P63/mmc Hf3Al3C5(0001) on P63mc ZnO(0001)A | ML-r²SCAN+rVV10 with HSE06 band edges (remark: this method failed a lab check) | electron barrier height: 0.09 eV
Cu3Sn(100) (Pmmn) on BeS(110) (F-43m), fit 3 | ML-r²SCAN+rVV10 with HSE06 band edges (remark: this method failed a lab check) | electron barrier height: 1.64 eV
MgAg(100) (Pm-3m) on RuSe2(100) (Pa-3) | ML-r²SCAN+rVV10 with HSE06 band edges (remark: this method failed a lab check) | electron barrier height: -0.10 eV
Ti5Si3(10-10) (P6_3/mcm) on Cu2ZnGeSe4(101) (I-42m) | ML-r²SCAN+rVV10 with HSE06 band edges (remark: this method failed a lab check) | electron barrier height: 0.13 eV
NiAs(10-10) (P6_3/mmc) on AlAs(110) (F-43m) | ML-r²SCAN+rVV10 with HSE06 band edges (remark: this method failed a lab check) | electron barrier height: 0.94 eV
Im-3m W(100) on F-43m AlSb(110) | ML-r²SCAN+rVV10 with HSE06 band edges (remark: this method failed a lab check) | electron barrier height: 0.96 eV
Fm-3m Al(100) on P-3m1 PtS2(0001) | ML-r²SCAN+rVV10 with HSE06 band edges (remark: this method failed a lab check) | electron barrier height: 0.53 eV
Yb(111) (Fm-3m) on ZnGa2O4(100) (Fd-3m) | ML-r²SCAN+rVV10 with HSE06 band edges (remark: this method failed a lab check) | electron barrier height: 0.27 eV
La2BiO2(103) (I4/mmm) on AlInP2(001) (P-4m2) [zincblende (100)] | ML-r²SCAN+rVV10 with HSE06 band edges (remark: this method failed a lab check) | electron barrier height: 1.21 eV
YPt3(100) (Pm-3m) on InTaO4(010) (P2/c) | ML-r²SCAN+rVV10 with HSE06 band edges (remark: this method failed a lab check) | electron barrier height: 1.62 eV
VP(10-10) (P6_3/mmc) on CaO(100) (Fm-3m) | ML-r²SCAN+rVV10 with HSE06 band edges (remark: this method failed a lab check) | electron barrier height: 4.21 eV
FeNi(001) (P4/mmm) on LiF(100) (Fm-3m) | ML-r²SCAN+rVV10 with HSE06 band edges (remark: this method failed a lab check) | electron barrier height: 5.38 eV